Wherever a method is named below, the value is a machine-learned estimate of what it would give, not a calculation or measurement. Some random noise has been added.

System: an extra Zr atom between lattice sites in the interfacial region of Sn/Ge(111) (remark: an idealized interface); functional: ML-estimated r2SCAN; segregation energy per dopant atom: -1.79 eV.
ML-estimated r2SCAN predicts the dopant segregation energy for C at an interstitial site at the plane of contact between TaB and Si(110) (remark: an idealized interface) to be -2.0 eV.
Note that the ML-estimated r2SCAN solute segregation energy (energy with the dopant at its preferred interface site less that with it in the semiconductor) for the Al_i defect at the interface of Si(001) with an overlayer of Ir (fcc) (remark: an idealized interface) is -3.3 eV.
In the ML-estimated r2SCAN description of Zn substituting for Si at the interface between Sr5Ge3 (relaxed from COD 8101451) and Si(110) (remark: an idealized interface), the interfacial dopant segregation energy is -2.2 eV.
In ML-estimated r2SCAN, the segregation energy (best interface site versus semiconductor bulk, negative values favour pile-up) associated with one Bi atom in place of a host Ge atom at the Tl/Ge(111) interface (remark: an idealized interface) is -1.82 eV.
The predicted segregation energy (dopant energy at the best interface site minus that inside the semiconductor) for Sb substituting for Ge at the plane of contact between YC2 and Ge(111) (remark: an idealized interface), using ML-estimated r2SCAN, is about -1.28 eV.
For reference, the ML-estimated r2SCAN solute segregation energy (energy with the dopant at its preferred interface site less that with it in the semiconductor) for the N_i defect in the interfacial region of Nb3Ge/Ge(111) (remark: an idealized interface) is -3.0 eV.
When Co at an interstitial site at the interface of Si(110) with an overlayer of Zr5Ge3 (Mn5Si3 type) (remark: an idealized interface) is treated with ML-estimated r2SCAN, the segregation energy per dopant atom is about -2.2 eV.
